Estimated by a model fitted to DFT

surrogate HSE06 predicts that Se on N's site next to Y on Ga's site in wurtzite GaN has an energy released by the reaction Se_N(+1) + Y_Ga(0) → Se_N–Y_Ga(+1) of -0.18 eV.